Estimates from a network trained on simulations for real and hypothetical materials (not calculations).

Ba2MgZrSe5 [Cmc21], at 300 K; ML-r²SCAN+rVV10; median mean free path of heat-carrying phonons: 13.8 nm
PaOBr3 [C2/m], at 300 K; ML-r²SCAN+rVV10; median mean free path of heat-carrying phonons: 4.0 nm
Li3HAu2S3 [Ama2], at 300 K; ML-r2SCAN meta-GGA; median mean free path of heat-carrying phonons: 22.2 nm
Sr2CrSbO6 [No. 194], at T = 300 K; ML-r²SCAN+U; median mean free path of heat-carrying phonons: 8.2 nm
Zr2RuPdSb2 [No. 160], at T = 300 K; ML-r2SCAN meta-GGA; median mean free path of heat-carrying phonons: 54 nm
Ba2MnN3 [No. 2], at T = 300 K; ML-r2SCAN meta-GGA; median mean free path of heat-carrying phonons: 32.0 nm
Ca2HoTe10N5 [No. 4], at T = 300 K; ML-r2SCAN meta-GGA; median mean free path of heat-carrying phonons: 9.5 nm
HfSn2O6 [Pmma], at 300 K; ML-r2SCAN meta-GGA; median mean free path of heat-carrying phonons: 81 nm
BaSb2O3(PO4)2 [No. 167], at T = 300 K; ML-r2SCAN meta-GGA; median mean free path of heat-carrying phonons: 14.0 nm
MgVInO4 [No. 91], at T = 300 K; ML-r²SCAN+U; median mean free path of heat-carrying phonons: 131 nm
Sr3SiSe4 [No. 69], at T = 300 K; ML-r2SCAN meta-GGA; median mean free path of heat-carrying phonons: 13.1 nm
BaSnGe3O9 [No. 188], at T = 300 K; ML-r2SCAN meta-GGA; median mean free path of heat-carrying phonons: 27.3 nm
Cs5BaPd9Se12 [No. 42], at T = 300 K; ML-r2SCAN meta-GGA; median mean free path of heat-carrying phonons: 12.7 nm
GaBSe [No. 166], at T = 300 K; ML-r²SCAN+rVV10; median mean free path of heat-carrying phonons: 158 nm
SrLaIn3O7 [Cmm2], at 300 K; ML-r2SCAN meta-GGA; median mean free path of heat-carrying phonons: 7.6 nm
AlGa3Cu2O8 [No. 14], at T = 300 K; ML-r²SCAN+U; median mean free path of heat-carrying phonons: 63 nm